Output of a DFT surrogate for materials that may not exist (not simulated directly):

Q: What does ML-r²SCAN+rVV10 with HSE06 band edges give for a W(100) contact to ML SnO (remark: this method failed a lab check)?
A: The n-type barrier height is 2.0 eV.

Q: What does ML-r²SCAN+rVV10 with HSE06 band edges give for a ZrTe2 contact to ML InSe (remark: this method failed a lab check)?
A: The n-type barrier height is 0.9 eV.

Q: What does ML-r²SCAN+rVV10 with HSE06 band edges give for a Pt3Sn(111) contact to ML BiOCl (remark: this method failed a lab check)?
A: The n-type barrier height is 0.3 eV.

Task: estimate the ML-r²SCAN+rVV10 with HSE06 band edges result for an Y(0001) contact to ML WS2 (remark: this method failed a lab check).
Answer: n-type barrier height 0.6 eV

Task: estimate the ML-r²SCAN+rVV10 with HSE06 band edges result for an Ag(111) contact to ML ZrNCl (remark: this method failed a lab check).
Answer: n-type barrier height 0.1 eV

Q: What does ML-r²SCAN+rVV10 with HSE06 band edges give for a Re(10-10) contact to ML PtSe2 (remark: this method failed a lab check)?
A: The n-type barrier height is 1.5 eV.

Task: estimate the ML-r²SCAN+rVV10 with HSE06 band edges result for a Ti(11-20) contact to ML phosphorene (remark: this method failed a lab check).
Answer: n-type barrier height 1.1 eV

Task: estimate the ML-r²SCAN+rVV10 with HSE06 band edges result for a Cu(110) contact to ML MoS2 (remark: this method failed a lab check).
Answer: n-type barrier height 0.5 eV